a-Hf0.6Nd0.4O1.8/ML WSe2 interface; ML-r2SCAN with hybrid band edges (remark: a learned potential made the glass; this method failed a lab check; 4f levels left out); electron tunneling barrier: 2.38 eV
a-Be0.8Ti0.2O1.2/GaN interface; ML-r2SCAN with hybrid band edges (remark: a learned potential made the glass; this method failed a lab check); electron tunneling barrier: 1.57 eV
a-Al0.6Ti0.4N1.13/GaN interface; ML-r2SCAN with hybrid band edges (remark: a learned potential made the glass; this method failed a lab check); electron tunneling barrier: 0.32 eV
a-Hf0.7Ta0.3O2.15/ML WS2 interface; ML-r2SCAN with hybrid band edges (remark: a learned potential made the glass; this method failed a lab check); electron tunneling barrier: 1.39 eV
a-Al0.8Si0.2O1.6/InP interface; ML-r2SCAN with hybrid band edges (remark: a learned potential made the glass; this method failed a lab check); electron tunneling barrier: 3.25 eV
a-AlYO3/GaSb interface; ML-r2SCAN with hybrid band edges (remark: a learned potential made the glass; this method failed a lab check); electron tunneling barrier: 2.33 eV
a-BO0.91N0.39/SiGe interface; ML-r2SCAN with hybrid band edges, after melting in r2SCAN (remark: this method failed a lab check); electron tunneling barrier: 3.84 eV
a-Sm0.9Ti0.1O1.55/Si interface; ML-r2SCAN with hybrid band edges (remark: a learned potential made the glass; this method failed a lab check; 4f levels left out); electron tunneling barrier: 1.62 eV
a-Hf0.6La0.4O1.8/4H-SiC interface; ML-r2SCAN with hybrid band edges (remark: a learned potential made the glass; this method failed a lab check); electron tunneling barrier: 0.61 eV
amorphous Si1O1.71N0.19 on Ge; ML-r2SCAN with hybrid band edges (remark: a learned potential made the glass; this method failed a lab check); electron tunneling barrier: 4.21 eV
amorphous Pr2Ge2O7 on 4H-SiC; ML-r2SCAN with hybrid band edges (remark: a learned potential made the glass; this method failed a lab check; 4f levels left out); electron tunneling barrier: 0.32 eV
a-Tm2O3/4H-SiC interface; ML-r2SCAN with hybrid band edges (remark: a learned potential made the glass; this method failed a lab check; 4f levels left out); electron tunneling barrier: -0.08 eV